These calculated values have been blurred a little, so none is exact

Task: estimate the approximate HSE06 result for S replacing N neighboring Be replacing Ga in GaN.
Answer: pair binding energy (isolated defects minus complex) for Be_Ga¹⁻ + S_N¹⁺ -> (Be_Ga–S_N)⁰ 1.13 eV

Task: estimate the approximate HSE06 result for the Zn vacancy neighboring Hf replacing In in InGaZnO4 (space group P2/m) (ordered alloy) (remark: the host may rearrange around v_Zn(0)).
Answer: pair binding energy (isolated defects minus complex) for neutral defects 2.81 eV